Machine-learning estimates, not calculations

According to ML-HSE06, diffusion of interstitial iron in WSe₂ (P6₃/mmc) (bulk 2H, q=0) has a migration barrier of 1.02 eV.
At the ML-r2SCAN level, diffusion of interstitial palladium in LiTaO₃ (R3c) (rhombohedral, q=+1) shows a migration barrier of 1.26 eV.
According to ML-estimated r2SCAN, diffusion of interstitial niobium in GaAs (F4̄3m) (zinc-blende, q=+1) has a migration barrier of 1.51 eV.
At the ML-estimated HSE06 level, diffusion of interstitial zirconium in ZnS (F4̄3m) (zinc-blende, q=+2) shows a migration barrier of 1.37 eV.
According to estimated r2SCAN, diffusion of interstitial carbon in Sc₂O₃ (Ia3̄) (bixbyite, q=+2) has a migration barrier of 1.77 eV.
At the estimated r2SCAN level, diffusion of interstitial palladium in Al₂O₃ (C2/m) (θ-phase, q=+1) shows a migration barrier of 0.35 eV.
At the surrogate r2SCAN level, B migration by the vacancy mechanism in Si (Fd-3m) (diamond-cubic, on Si's site, paired with a vacancy of Si, charge +1) shows a migration barrier of 2.18 eV.
At the estimated r2SCAN level, I migration by the vacancy mechanism in SiC (P63mc) (4H, on Si's site, paired with a vacancy of Si, charge -2) shows a migration barrier of 4.01 eV.
According to ML-predicted r2SCAN, diffusion of interstitial oxygen in Ge (Fd3̄m) (diamond-cubic, q=-2) has a migration barrier of 1.3 eV.
At the surrogate r2SCAN level, diffusion of interstitial nitrogen in CdTe (F4̄3m) (zinc-blende, q=-2) shows a migration barrier of 1.04 eV.
According to ML-estimated r2SCAN, Fe migration by the interstitial mechanism in ZrO2 (P42/nmc) (tetragonal, charge +2) has a migration barrier of 2.24 eV.